Crystal & Space group & Theory & Result \\
\hline
Br1 Cd3 S3 & R3̄, No. 148 & ML-r2SCAN, from the Fermi surface & mean plasma frequency 1.9 eV \\
Co4 Ga3 Nb1 & R3̄m, No. 166 & ML-DFT (r2SCAN) & plasma frequency 2.9 eV \\
Mo2 Ni3 Pd3 W1 & Pbcm, No. 57 & ML-DFT (r2SCAN) & plasma frequency 3.7 eV \\
ScRuB4 & P6/mmm & ML-DFT (r2SCAN) & plasma frequency 4.5 eV \\
As2 N1 Sr6 & P2₁/c, No. 14 & ML-r2SCAN+rVV10 & plasma frequency 1.1 eV \\
Mg4Ta3Ga2Pt2 & P-6m2 & ML-DFT (r2SCAN) & plasma frequency 3.6 eV \\
Ra2EuGaCuMoO7 & I4mm & ML-DFT (r2SCAN) & plasma frequency 1.1 eV \\
Cu5 Pt10 Sb2 Sc4 & Imm2, No. 44 & ML-DFT (r2SCAN) & plasma frequency 3.3 eV \\